Within ML-r2SCAN+U+rVV10 shifted to the HSE06 gap, rubidium potassium manganese bromide (RbKMnBr<sub>4</sub>) (space group P2<sub>1</sub>/m) is found to have an Abbe number V<sub>d</sub> of 33. Within ML-r2SCAN shifted to the HSE06 gap, potassium sodium neptunium fluoride (KNaNpF<sub>6</sub>) (space group P-31c) is found to have an Abbe number V<sub>d</sub> of 79. Within ML-r2SCAN shifted to the HSE06 gap, Na<sub>2</sub>TlS<sub>2</sub>F (space group Pmmn) is found to have an Abbe number V<sub>d</sub> of 7. C<sub>16</sub>H<sub>12</sub>CdN<sub>2</sub>O<sub>8</sub> (space group P2/c) was studied in ML-r2SCAN+rVV10 shifted to the HSE06 gap, where its Abbe number V<sub>d</sub> equals 18. cesium mercury fluoride (Cs<sub>3</sub>HgF<sub>5</sub>) (space group I4/mcm) was studied in ML-r2SCAN shifted to the HSE06 gap, where its Abbe number V<sub>d</sub> equals 53. iron technetium oxide (Fe<sub>3</sub>TcO<sub>8</sub>) (space group C2) was studied in ML-r2SCAN shifted to the HSE06 gap, where its Abbe number V<sub>d</sub> equals 7. Within ML-r2SCAN shifted to the HSE06 gap, Rb<sub>3</sub>AlGeO<sub>5</sub> (space group Pna2<sub>1</sub>) is found to have an Abbe number V<sub>d</sub> of 51. Sr5Ca5Nb4O20 (space group Cmc21) was studied in ML-r2SCAN shifted to the HSE06 gap, where its Abbe number V<sub>d</sub> equals 30. Within ML-r2SCAN shifted to the HSE06 gap, barium radium neptunium oxide (Ba<sub>2</sub>RaNpO<sub>6</sub>) (space group P4/mmm) is found to have an Abbe number V<sub>d</sub> of 33. C<sub>3</sub>H<sub>6</sub>O<sub>2</sub> (space group Pnma) was studied in ML-r2SCAN shifted to the HSE06 gap, where its Abbe number V<sub>d</sub> equals 71. Within ML-r2SCAN+rVV10 shifted to the HSE06 gap, NpOCl<sub>2</sub> (space group Immm) is found to have an Abbe number V<sub>d</sub> of 22. triclinic C22H24AgN4O4 (space group P-1, no. 2) was studied in ML-r2SCAN+rVV10 shifted to the HSE06 gap, where its Abbe number V<sub>d</sub> equals 22.